Predictions of a model fitted to DFT for real and hypothetical materials (not simulated directly)

With ML-DD-RSH-CAM, we obtain for the $\mathrm{V_{N}}$ defect in AlSi$_{2}$C$_{2}$N (#31) (remark: further charges may be stable) a (+1/0) defect level above the top of the valence band of 2.81 eV.

Calculations on the (120) facet of gold arsenide (AuAs$_{3}$) (#25) with ML-r2SCAN yield a specific surface energy of 0.33 J/m2.

With ML-r2SCAN, we obtain for TlZn2(BO3)Cl2 (R32) a bulk modulus B$_{0}$ of 33.8 GPa.

With ML-r2SCAN, we obtain for NbCrN on CdS(000-1) an interface energy of -0.57 J/m2.

With ML-r2SCAN, we obtain for barium uranium oxide (Ba$_{2}$UO$_{5}$) (#14) a predicted E$_{gap}$ of 2.40 eV.

Calculations on the GaAs (110)/TiFe interface with ML-r²SCAN with HSE06 band edges (remark: this method failed a lab check) yield an n-type SBH of 0.40 eV.

Calculations on CaMn(BS3)2 (R-3) with ML-r²SCAN+U yield a formation energy of -0.91 eV atom⁻¹.

Calculations on molybdenum germanide (MoGe$_{3}$) (#55) with ML-r2SCAN yield a G of 90 GPa.

Calculations on Ru$_{3}$Zr/a-Al$_{2}$O$_{3}$ with ML-r2SCAN (remark: a learned potential made the glass) yield a work of separation W$_{sep}$ without relaxation of 2.49 J/m2.

Calculations on Cs5V2Nb3O10I10 (Cm) with ML-r2SCAN (remark: without LO-TO splitting) yield a highest phonon wavenumber at q = 0 (without LO–TO splitting) of 1037 cm⁻¹.

Calculations on KGeTe2 (P-3m1) with ML-r²SCAN+rVV10 yield a G of 9.7 GPa.

Calculations on the (100) facet of chromium oxide (CrO$_{2}$) (#136) with ML-r2SCAN yield a specific surface energy of 1.14 J/m2.

With ML-r²SCAN+rVV10, we obtain for the Al$_{2}$Ge$_{4}$O$_{11}$ bilayer (remark: this method failed a lab check) a separation work of 0.335 J/m2.

With an ML model of a dielectric-dependent hybrid + SOC, we obtain for a PbZr$_{0.75}$Ti$_{0.25}$O$_{3}$/Sr$_{0.5}$Pb$_{0.5}$Hf$_{0.75}$Ti$_{0.25}$O$_{3}$ heterostructure, coherently strained to (001)-oriented KTa$_{0.5}$Nb$_{0.5}$O$_{3}$ (remark: this method failed a lab check) a conduction band offset (Sr$_{0.5}$Pb$_{0.5}$Hf$_{0.75}$Ti$_{0.25}$O$_{3}$ relative to PbZr$_{0.75}$Ti$_{0.25}$O$_{3}$) of 0.37 eV.

With ML-r²SCAN+rVV10, we obtain for Ag(111) on B-ended TaB2(0001) (aluminium diboride structure) (remark: this method failed a lab check) a work of interfacial separation per unit area of 2.19 J/m2.

With ML-G0W0 with spin-orbit coupling, we obtain for FrK2Ag3As2 (P-1) a predicted E$_{gap}$ of 1.72 eV.